Compound & Space group & Method & r²SCAN bandgap excluding SOC [eV] \\
\hline
CuSrF5 & C2/c & ML-r²SCAN & 1.40 \\
ScSbO4 & I4_1md & ML-r²SCAN & 2.21 \\
GeTe2 & Fdd2 & ML-r²SCAN & 0.95 \\
VO2(OH)·H2O & Pc & ML-r²SCAN & 2.74 \\